All values below are estimates from a machine-learned model of what the named method would give, not calculations or measurements. Some random noise has been added.

Method: ML-estimated HSE06; property: total binding energy (energy released on assembling the neutral cluster from isolated neutral defects); structure: the dopant-decorated vacancy Sb3InV in Ge; value: 5.6 eV.
In the ML-estimated HSE06 description of interstitial Sc and S substituting for Ge side by side in SiGe, the binding energy (cost of moving the two defects far apart, all species neutral) is 1.95 eV.
ML-estimated HSE06 predicts the binding energy for the Ba-on-Si substitution directly beside one vanadium atom in place of a host Si atom in silicon (remark: all defects neutral) to be 3.3 eV.
With ML-estimated HSE06, the defect binding energy (pair and separate parts all uncharged, positive means bound) for the 1NN complex of an extra Ni atom between lattice sites with vanadium occupying one Si site in SiGe (F-43m) is 1.04 eV.
This section concerns silicon with an interstitial O atom sitting right next to a single Nb interstitial, whose pair binding energy (neutral charge states, negative if unbound) in ML-estimated HSE06 is 0.61 eV.
ML-estimated HSE06 | an interstitial Ru atom trapped by the Al2V cluster in Ge (Fd-3m) | trap binding energy (last interstitial only, all species neutral, positive if trapped) | 3.21 eV
[ML-estimated HSE06] The pair binding energy (neutral charge states, negative if unbound) for substitutional vanadium in the first coordination shell of an extra Mn atom between lattice sites in Ge (Fd-3m) is 1.8 eV.
The ML-estimated HSE06 binding energy for Ge (Fd-3m) with H at an interstitial site sitting right next to Ta at an interstitial site (remark: all defects neutral) is about 1.68 eV.
For a monovacancy with two Mg substituted in its first shell in germanium after capturing the Pt_i defect, the ML-estimated HSE06 incremental binding energy (separate cluster and interstitial minus the combined complex, all neutral) is about 2.07 eV.
In this work, the full dissociation energy (cost of separating the cluster into a vacancy and individual dopants, all neutral) for a vacant site bordered by one Zn and one C in substitutional positions in Ge at the ML-estimated HSE06 level is about 0.7 eV.
When the Pd interstitial in the first coordination shell of a single Zr atom replacing Ge in SiGe, ordered as zinc blende (the real alloy is random) is treated with ML-estimated HSE06, the neutral complex binding energy is 2.2 eV.
With ML-estimated HSE06, the interstitial binding energy (relative to the existing neutral cluster and a distant neutral interstitial, positive if bound) for the Cu interstitial trapped by the dopant-decorated vacancy Bi4V in silicon is 0.76 eV.
The ML-estimated HSE06 number for the neutral complex binding energy of La at a site normally held by Si and the H interstitial on neighbouring sites in SiGe is about 2.02 eV.
If you need the trapping energy (energy released when the neutral cluster binds one more neutral interstitial) for an interstitial H atom attached to a single BV defect in Ge (Fd-3m), ML-estimated HSE06 gives 3.1 eV.
